# Output of a DFT surrogate for real and hypothetical materials

formula	method	remark	mass density ρ$_m$ [g cm⁻³]
melt-quenched amorphous Al$_{31.2}$Ge$_{7.3}$O$_{61.5}$	ML-r2SCAN+rVV10	a learned potential made the glass	3.57
melt-quenched amorphous Si$_{17.9}$Y$_{9.3}$La$_6$Ca$_{4.1}$O$_{62.8}$	ML-r2SCAN+rVV10	a learned potential made the glass	4.00
a-GaSi (atomic ratio Ga:Si = 74:26)	ML-DFT (r2SCAN)	a learned potential made the glass	5.24
melt-quenched amorphous Mg$_{30.5}$Nb$_{10.3}$Zr$_{2.1}$O$_{50.2}$N$_{6.9}$	ML-r2SCAN+rVV10	a learned potential made the glass	3.91
melt-quenched amorphous Al2O3-SrO (31.9 mol% SrO, balance Al2O3)	ML-r2SCAN+rVV10	a learned potential made the glass	3.35
amorphous Al45As32Te23 oxide	ML-r2SCAN+rVV10	a learned potential made the glass	4.13
amorphous Co57Ni26Ta17	ML-DFT (r2SCAN)	a learned potential made the glass	11.10
amorphous Bi32Zr30Te21Al17 oxide	ML-r2SCAN+rVV10	a learned potential made the glass	6.12
melt-quenched amorphous SiTeSe (atomic ratio Si:Te:Se = 51:29:20)	ML-r2SCAN+rVV10	a learned potential made the glass	3.72
melt-quenched amorphous WSiPS (atomic ratio W:Si:P:S = 52:10:11:27)	ML-r2SCAN+rVV10	a learned potential made the glass	11.39
melt-quenched amorphous Ga$_{18.1}$Ta$_{13.2}$Al$_{3.5}$O$_{65.3}$	ML-r2SCAN+rVV10	a learned potential made the glass	6.14
a-FeWGeB (atomic ratio Fe:W:Ge:B = 44:25:10:21)	ML-DFT (r2SCAN)	a learned potential made the glass	11.17